La7Zn2Ag2 [No. 191] by ML-r2SCAN -> absorptive part of the interband relative permittivity at 1.5 eV 31.2